# A fitted model's guesses for known or invented materials (not calculations)

When the monoclinic neodymium diselenide (100)/cubic hafnium nitride (100) interface is calculated with ML-r2SCAN+rVV10 (remark: this method failed a lab check), the work of separation is 1.37 J/m². When the a-Si0.7Ba0.3O1.03N0.44/4H-SiC insulator-semiconductor interface is calculated with ML-r2SCAN with hybrid band edges (remark: a learned potential made the glass; this method failed a lab check), the electron barrier is 1.72 eV. When orthorhombic Li2SSe2Zr (space group No. 71) is calculated with ML-r²SCAN, the estimated band gap is 0.94 eV. When V_H in tetragonal H5Na2Rh (space group No. 121) is calculated with ML-r2SCAN with HSE06 band edges (remark: further charges may be stable), the transition level above valence band (+1/0) is 1.96 eV. We ran ML-r²SCAN on HfP2O7 (space group Pnnm) and found that its hole mass is 3.8 m_e. When Pt3Tc on amorphous Al2O3 with 4.5 O/nm² between them is calculated with ML-r²SCAN (remark: a learned potential made the glass), the unrelaxed work of separation is 1.99 J/m². We ran ML-r2SCAN+rVV10 on monoclinic H20I4Ir2Mo6O2Pb (space group No. 14) and found that its estimated band gap is 1.61 eV. When the cubic PtSbTh2 (110) surface (space group No. 225) is calculated with ML-r2SCAN+rVV10, the work function is 3.36 eV.